Co3Fe3Ge2O12 (space group Cm) was studied in ML-r2SCAN+U, where its energetic preference for ferromagnetism over the lowest-lying alternative ordering equals -83 meV per magnetic atom.
Within ML-r2SCAN+rVV10, NS2Se3Ti4 (space group Pm-3m) is found to have a universal elastic anisotropy index of 0.4.
Cmce BaB2Se6(001) on a P63mc ZnO(10-10) substrate, lattice match 2 was studied in ML-r2SCAN+rVV10 with HSE06 band edges, where its conduction band discontinuity ΔE_c (positive if higher in BaB2Se6) equals 1.0 eV.
Within ML-r²SCAN, H6N3O13Rb5ReU3 (space group P-1) is found to have a phonon free energy at 600 K of -26 meV atom⁻¹.
Br3ClMn2 (space group C2/m) was studied in ML-HSE, where its estimated minimum vertical band gap in the presence of SOC equals 4.4 eV.
FNaO5Ta2 (space group C2/m) was studied in ML-r²SCAN, where its cohesion energy equals 6.6 eV per atom.
AlCl4Hg2Tl (space group P1) was studied in ML-r2SCAN+rVV10, where its hole effective mass along the c axis equals 1.0 m0.
Within ML-r²SCAN, Al3LaMg (space group I-4m2) is found to have an interband part of Im ε(ω) at a photon energy of 1.5 eV of 28.
Li2Si2Ta2Zr (space group R-3m) was studied in ML-r²SCAN, where its electronic density of states at the Fermi level N(E_F) equals 0.33 per eV per atom.
Within ML-r²SCAN, K2O3Sn (space group Cmcm) is found to have a transverse speed of sound of 2.6 km/s.
Within ML-r²SCAN, C10CoPd2 (space group Aem2) is found to have a cohesion energy of 6.4 eV per atom.
Within ML-PBEsol+U, CaNi2P2Rh2O11 (space group Imm2) is found to have a hydrostatic piezoelectric strain coefficient (magnitude) of 1.8 pC/N.